Task: estimate the ML-r2SCAN+rVV10 with HSE06 band edges result for Ti₆Ge₅(110)/Cs₂P₃(001) (remark: this method failed a lab check).
Answer: electron barrier 1.3 eV

Q: What does ML-r2SCAN+rVV10 with HSE06 band edges give for Au(111)/BaSrTi₂O₆(100) [perovskite (110)], coincidence cell 3 (remark: this method failed a lab check)?
A: The electron barrier is 0.5 eV.

Q: What does ML-r2SCAN+rVV10 with HSE06 band edges give for Sb₂Te(0001)/cubic ZrO₂(111) (remark: this method failed a lab check)?
A: The electron barrier is 1.5 eV.

Task: estimate the ML-r2SCAN+rVV10 with HSE06 band edges result for P42/mnm MoO2(100) on Cmcm InVO4(011) (remark: this method failed a lab check).
Answer: electron barrier 1.5 eV

Q: What does ML-r2SCAN+rVV10 with HSE06 band edges give for fcc Co(110)/CuCl(110) (remark: this method failed a lab check)?
A: The electron barrier is 1.3 eV.

Q: What does ML-r2SCAN+rVV10 with HSE06 band edges give for CoSi₂(110)/Ba₂CaWO₆(110) (remark: this method failed a lab check)?
A: The electron barrier is 0.9 eV.

Q: What does ML-r2SCAN+rVV10 with HSE06 band edges give for HfN(100)/cubic LaAlO₃(100), coincidence cell 2 (remark: this method failed a lab check)?
A: The electron barrier is 0.3 eV.

Task: estimate the ML-r2SCAN+rVV10 with HSE06 band edges result for R-3m Bi(01-12) on R3m InSe(0001) (remark: this method failed a lab check).
Answer: electron barrier -0.3 eV

Q: What does ML-r2SCAN+rVV10 with HSE06 band edges give for VIr₃(110)/BeS(100) (remark: this method failed a lab check)?
A: The electron barrier is 2.1 eV.

Q: What does ML-r2SCAN+rVV10 with HSE06 band edges give for V₃B₂(201)/CaMg₂Bi₂(0001) (remark: this method failed a lab check)?
A: The electron barrier is 0.4 eV.

Task: estimate the ML-r2SCAN+rVV10 with HSE06 band edges result for Pd(110)/ScNiSb(110) (remark: this method failed a lab check).
Answer: electron barrier 0.3 eV

Task: estimate the ML-r2SCAN+rVV10 with HSE06 band edges result for Pd(111)/Ge(111) (remark: this method failed a lab check).
Answer: electron barrier 0.7 eV